Rough figures, taken from calculations and perturbed at random

hafnium oxide (space group Pca21, No. 29), Si-Y pair (SiHf–YHf) by approximate HSE06 hybrid DFT → binding energy (positive if they attract) (Si_Hf(+1) + Y_Hf(-1) → Si_Hf–Y_Hf(0)) 0.37 eV